# Machine-learning estimates (not calculations)

Calculations on germanium with an a-La0.8Ti0.2O1.6 overlayer with ML-r²SCAN with hybrid band edges (remark: a learned potential made the glass; this method failed a lab check) yield a CBM of La0.8Ti0.2O1.6 relative to Ge of 2.80 eV.
Calculations on orthorhombic PdLi2H3 (space group Cmcm) with ML-r2SCAN yield a bulk elastic modulus of 53 GPa.
With an ML model of the study of a defect (r²SCAN, against HSE06's band edges), we obtain for Co on Sc's site in Sc2Se3 (space group Fddd) (remark: further charges may be stable) a defect formation energy for a midgap Fermi level, minimized over the allowed atomic chemical potentials of 0.91 eV.
Calculations on tetragonal NaCsCl2 (space group P4/nmm) with ML-r2SCAN yield an ε_elec from r2SCAN of 2.43.
Calculations on triclinic C12H15TlN3O5 (space group P-1) with ML-r²SCAN+rVV10 yield a formation enthalpy of -0.34 eV per atom.
Calculations on Fm-3m SrO(100) on Fddd Ag2SO4(011) with ML-r²SCAN+rVV10 with HSE06 band edges yield a VBM of SrO relative to Ag2SO4 of 0.53 eV.
With ML-r2SCAN, we obtain for tetragonal AlGa4PdY (space group P4/mmm) a formation enthalpy of -0.52 eV per atom.
With ML-r²SCAN+rVV10, we obtain for a neutral vacancy on the S sublattice in monoclinic ZrLaKS4 (space group P21) (S-rich chemical potentials) a defect formation enthalpy ΔHf of 3.94 eV.
Calculations on a H interstitial in trigonal BaSi4O9 (space group P321) (at the chemical potential limit most favorable to the defect) with ML-r²SCAN with HSE06 band edges (remark: further charges may be stable) yield a formation energy (EF = Eg/2) of 1.41 eV.
With ML-HSE06, we obtain for non-crystalline As25S15Se60 (remark: a learned potential made the glass) a predicted Eg excluding tail states of 2.28 eV.
Calculations on the (100) tetragonal Mn2DyGe2 surface (space group I4/mmm) with ML-r2SCAN yield a work function of 3.98 eV.
Calculations on orthorhombic HfCaGe2 (space group Pmmn) with ML-r2SCAN yield a G of 49 GPa.
With ML-r2SCAN, we obtain for amorphous Mg51As36Ti13 oxynitride with 9% N (remark: a learned potential made the glass) a predicted Eg including tail states of 2.99 eV.
Calculations on tetragonal Co2BaSi2 (space group I4/mmm) with ML-r2SCAN (remark: without LO-TO splitting) yield a top zone-centre optical mode of 393 cm⁻¹.
Calculations on the β-Al0.75In0.25GaO3/β-(Al0.75In0.25)2O3 heterojunction on β-Al0.75Ga1.25O3(001) with an ML model of a dielectric-dependent hybrid+SOC (remark: this method failed a lab check) yield a VBM of β-Al0.75In0.25GaO3 relative to β-Al1.5In0.5O3 of 0.19 eV.
With ML-r2SCAN, we obtain for a dilute Cu solute in Zr (space group P6/mmm) a ΔH_sol (elemental solute reference) of 0.56 eV.
Calculations on the interface between Tl3Ta and a-SiO2 with ML-r2SCAN (remark: a learned potential made the glass) yield an unrelaxed Wad of 0.11 J m⁻².
Calculations on a film of lithium antimonide (100) on tantalum(V) nitride (110) with ML-r²SCAN+rVV10 (remark: this method failed a lab check) yield an ideal work of separation (W_sep) of 1.33 J m⁻².
Calculations on the (10-10) trigonal Ca2BaO3 surface (space group P-3m1) (from the bulk band edges) with ML-r2SCAN yield an ionization energy of 3.64 eV.
With ML-r²SCAN+rVV10, we obtain for non-crystalline Sb15Ag5Te48Se32 (remark: a learned potential made the glass) a density (d) of 5.68 g/cm^3.
With ML-r²SCAN with HSE06 band edges, we obtain for Ti5Si3 on AlN(10-10) (remark: this method failed a lab check) a Schottky barrier to the conduction band of 2.40 eV.
With ML-HSE06, we obtain for Ti-site Nb in monoclinic Ti3Sr2O8 (space group C2/m) (remark: further charges may be stable) a (0/+1) defect level above the top of the valence band of 3.74 eV.
Calculations on orthorhombic LiP3 (space group Cmcm) with ML-r²SCAN+rVV10 yield a plasma frequency of 3.75 eV.
Calculations on NbIr on BeTe(001) with ML-r2SCAN yield a specific interface energy γi of 1.23 J m⁻².